Surrogate-model predictions

According to surrogate HSE06 hybrid DFT, a defect pair of an Al dopant on a Mg site and the Cr interstitial (Al_Mg–Cr_i) in rock-salt MgO has a binding energy (positive if they attract) (Al_Mg(+1) + Cr_i(+3) → Al_Mg–Cr_i(+4)) of -1.1 eV.
At the surrogate HSE06 hybrid DFT level, a defect pair of a Mo dopant on a Sr site and the H interstitial (Mo_Sr–H_i) in tetragonal SrTiO3 (I4/mcm, #140) shows a binding energy (positive if they attract) (Mo_Sr(0) + H_i(+1) → Mo_Sr–H_i(+1)) of 0.48 eV.
According to ML-HSE06 hybrid DFT, a defect pair of a substitutional S impurity and the Co interstitial (S_Si–Co_i) in diamond cubic Si has a binding energy (positive if they attract) (Fermi level at the conduction band's bottom) of 0.98 eV.
According to estimated HSE06 hybrid DFT, a defect pair of a Ta dopant on an In site and the H interstitial (Ta_In–H_i) in CuAu-I ordered In0.5Ga0.5As (long-range-ordered alloy) has a binding energy (positive if they attract) (Ta_In(0) + H_i(+1) → Ta_In–H_i(+1)) of 0.36 eV.